Calculated results with some random noise added

Within approximate HSE06, the nearest-neighbour pair of the Sc_Hf substitutional defect and the Nb_Hf substitutional defect in monoclinic HfO2 is found to have a E(-1/-2) − E_VBM of 4.98 eV.